| Crystal | Symmetry | Functional | Electron effective mass m* [m_0] |
|---|---|---|---|
| Hf7TiO16 | I4122 | ML-DFT (r2SCAN) | 11.5 |
| AgSbS₂ (silver antimony disulfide) | Fd-3m, cubic | ML-DFT (r2SCAN) | 0.30 |